Calculated results with some random noise added

approximate HSE06 predicts that the Ca_Hf-W_Hf pair in baddeleyite-type HfO2 (remark: the host may rearrange around Ca_Hf–W_Hf(+3); the host may rearrange around Ca_Hf(0)) has a complex binding energy with E_F at the host's own trapped hole's level of 0.65 eV.